Estimates from a network trained on simulations (not first-principles results)

With an ML model of a dielectric-dependent hybrid with spin–orbit coupling, we obtain for the β-(Al0.125Ga0.875)2O3/β-Al0.5In0.5GaO3 interface, coherently strained to (010)-oriented β-Ga2O3 (remark: this method failed a lab check) a band offset CBM(β-Al0.5In0.5GaO3) − CBM(β-Al0.25Ga1.75O3) of -0.36 eV. Calculations on ScPt on a Ge (111) substrate with ML-r2SCAN with HSE06 band edges (remark: this method failed a lab check) yield a Schottky barrier to the conduction band of 0.35 eV. Calculations on a (10-11)-oriented surface of ScRu6As4 (No. 187) with ML-r2SCAN yield a specific surface energy of 1.71 J m⁻². With ML-r2SCAN, we obtain for RhIrSi (No. 129) a predicted energy gap of 0.00 eV. Calculations on InAs/In0.375Al0.625As0.25Sb0.75 on In0.25Al0.75Sb(001) with ML-HSE06 with spin–orbit coupling (remark: this method failed a lab check) yield a band offset VBM(InAs) − VBM(In0.375Al0.625As0.25Sb0.75) of -0.14 eV. With ML-r2SCAN, we obtain for KTl3Cr2O8(OH)6 (No. 166) (remark: without LO-TO splitting) a highest Γ-point phonon frequency of 3506 cm⁻¹. Calculations on a (001)-oriented surface of Cd3BeS4 (No. 121) (from the bulk band edges) with ML-HSE06 yield an ionization potential of 6.11 eV. With ML-r2SCAN+rVV10, we obtain for R-3m CaCN2(01-12) on P3221 SiO2(10-11), fit 2 (remark: this method failed a lab check) a work of separation of 2.03 J m⁻². With ML-r2SCAN, we obtain for Sr24Hf3GeO32 (No. 221) an electron effective mass m* of 0.49 m_e. Calculations on interstitial S in CaSiS3 (Pnma) with ML-HSE06 (remark: further charges may be stable) yield a (+/0) defect level above the top of the valence band of 0.75 eV. With ML-r2SCAN+rVV10, we obtain for melt-quenched amorphous indium-zirconium-arsenic (47 at.% In, 31 at.% Zr and 22 at.% As) (remark: a learned potential made the glass) a density of 6.89 g/cm³. With ML-r2SCAN, we obtain for BaSi6 on an AlSb (110) substrate an interfacial energy of -0.19 J m⁻². Calculations on Zn2SrO3 (No. 71) (at T = 300 K) with ML-r2SCAN yield a lattice thermal conductivity without isotope scattering of 4.5 W/(m K). Calculations on Bi2Al4O9 (010) contacted by Mg (0001) with ML-r2SCAN+rVV10 with HSE06 band edges (remark: this method failed a lab check) yield a Schottky barrier to the conduction band of 0.61 eV. Calculations on Al2ZnCr5Si2Ge (No. 63) with ML-r2SCAN yield a plasma frequency of 1.88 eV. Calculations on a (110)-oriented surface of BeFeTe2 (No. 115) (from the bulk band edges) with ML-r2SCAN+rVV10 yield an ionization potential of 5.05 eV. Calculations on the (110) surface of MgTa2O6 (P42/mnm) (from the bulk band edges) with ML-HSE06 yield an ionization potential of 8.63 eV. With ML-r2SCAN+rVV10, we obtain for amorphous Hf80Zr15Sc5 oxide (remark: a learned potential made the glass) a modulus of elasticity of 149 GPa. With ML-r2SCAN+rVV10, we obtain for Mo-terminated Mo2B (001) (CuAl2 type) covered by Ir (111) (remark: this method failed a lab check) a work of separation of 6.03 J m⁻². Calculations on TiMoTe3F (C2) with ML-HSE06 yield a predicted energy gap of 0.41 eV. With ML-r2SCAN+rVV10, we obtain for C13H11MoO3S (P-1) an electron effective mass m* of 8.1 m_e. With ML-r2SCAN+U, we obtain for Mn3SiO8 (No. 55) an electron effective mass m* of 1.59 m_e. Calculations on CsNa3In4Te8 (No. 49) with ML-r2SCAN+rVV10 yield a ΔHf of -0.77 eV per atom. With ML-r2SCAN+rVV10, we obtain for La2Pu2Re3Cl30O3 (No. 2) a hole eff. mass of 13.1 m_e. Calculations on CaCdF4 (I4/mcm) with ML-HSE06 yield a high-frequency relative permittivity of 2.33. Calculations on a Gd-for-Cd substitution in CdSiP2 (No. 122) (in the growth regime where the defect forms most readily) with ML-r2SCAN with HSE06 band edges (remark: further charges may be stable) yield a defect formation enthalpy with the Fermi energy at midgap of 1.41 eV. With ML-r2SCAN+rVV10, we obtain for the (Hf_C + C_Hf) defect complex in Hf4CS5 (No. 12) (charge: 0) an E_f (close antisite pair) of 7.17 eV. Calculations on a N-for-O substitution in Pb5ZrTi4O15 (No. 35) (in the growth regime where the defect forms most readily) with ML-r2SCAN with HSE06 band edges (remark: further charges may be stable) yield a defect formation enthalpy with the Fermi energy at midgap of 2.56 eV. With ML-r2SCAN+rVV10, we obtain for Mo3B2 (100) with a Rb2S (111) overlayer (remark: this method failed a lab check) a work of separation of 1.14 J m⁻². With ML-HSE06, we obtain for an O-for-N substitution in Ca3B2N4 (No. 58) (remark: further charges may be stable) a (+/0) defect level above the top of the valence band of 3.18 eV. Calculations on Sr4Au2Sb5 (No. 10) with ML-r2SCAN yield a plasma frequency of 3.39 eV. With ML-r2SCAN, we obtain for the (10-10) surface of LiCo6Ge6 (P6/mmm) a specific surface energy of 1.52 J m⁻².